Calculated results with some random noise added

compound	space group	system	functional	remark	result
low quartz (SiO$_2$)	-	Na interstitial defect paired with Sn incorporated on the Si sublattice	approximate HSE06	-	binding energy (positive if they attract) (Sn_Si(0) + Na_i(+1) → Sn_Si–Na_i(+1)) -0.02 eV
wurtzite GaN	#186	Sn incorporated on the Ga sublattice paired with Ca incorporated on the Ga sublattice	approximate HSE06	-	binding energy (positive if they attract) (Fermi level at mid-gap) 0.46 eV
h-BN	P63/mmc	B on N's site next to Be on B's site	approximate HSE06	B_N–Be_B(+1) may not be converged; B_N(+1) may not be converged	binding energy (positive if they attract) (B_N(+1) + Be_B(0) → B_N–Be_B(+1)) 3.58 eV
4H-SiC	P63mc	B on C's site next to O on C's site	approximate HSE06	-	binding energy (positive if they attract) (between neutral defects) 2.79 eV
Si	Fd-3m	Sn migration by the interstitial mechanism, diamond-cubic, charge +2	approximate HSE06	-	migration barrier (in all three dimensions) 1.7 eV
beta-Si3N4	P63/m	C on N's site next to C on N's site	approximate HSE06	-	binding energy (positive if they attract) (Fermi level at the valence band's top) -0.1 eV
zinc-blende GaAs	F-43m	Se on As's site next to Si on Ga's site	approximate HSE06	-	binding energy (positive if they attract) (Fermi level at the valence band's top) -0.45 eV
monoclinic ZrO2	P21/c	F on O's site next to N on O's site	approximate HSE06	F_O–N_O(+5) may not be converged	transition level above valence band (+5/+3) 1.95 eV
C-type Y$_2$O$_3$	-	N incorporated on the O sublattice paired with Al incorporated on the Y sublattice	approximate HSE06	-	binding energy (positive if they attract) (Fermi level at the host's own trapped hole's level) 0.79 eV
lanthanum oxide (La$_2$O$_3$)	#164	interstitial Al (Al$_\text{i}$) diffusion, hexagonal, singly positive	approximate r²SCAN	The lowest form's or the saddle's largest moves, in the smaller cell and then in HSE06, add up to over 0.8 Å, so HSE06's value is less sure	migration barrier (within the (0 0 1) plane) 0.92 eV
monoclinic HfO$_2$	#14	Zr incorporated on the Hf sublattice paired with Lu incorporated on the Hf sublattice	approximate HSE06	-	transition level above valence band (+1/0) 0.49 eV
rhombohedral LaAlO3	R-3c	vacancy of La next to interstitial H	approximate HSE06	-	binding energy (positive if they attract) (Fermi level at mid-gap) 2.4 eV
tetragonal SrTiO3	I4/mcm	La on Sr's site next to Mg on Ti's site	approximate HSE06	sensitive to the host's soft mode; the perfect host can distort, which the reference lacks	binding energy (positive if they attract) (Fermi level at mid-gap) -0.19 eV
CoSi2	Fm-3m	Ru migration by the vacancy mechanism, fluorite-type, on Co's site, paired with a vacancy of Co	approximate r²SCAN	-	migration barrier (in all three dimensions) 2.02 eV
HfSiO4	I41/amd	vacancy of O next to a vacancy of O	approximate HSE06	some electrons of v_O(-3) may be the host's own	binding energy (positive if they attract) (Fermi level at the conduction band's bottom) -1.02 eV
BAs	#216	interstitial C (C$_\text{i}$) diffusion, zinc-blende, net charge 0, unpaired electrons: 2	approximate r²SCAN	If the spin changes on the way, to 0 unpaired electrons, the barrier in r2SCAN could be as low as 0.84 eV; If the spin changes on the way, to 0 unpaired electrons, the barrier in HSE06 could be as low as 0.78 eV	migration barrier (in all three dimensions) 1.08 eV